Output of a DFT surrogate for materials that may not exist (not calculations).

When Rb4BaIrCl12 in Fm-3m, no. 225 is calculated with ML-r2SCAN+rVV10, the magnetisation is 0.032 T.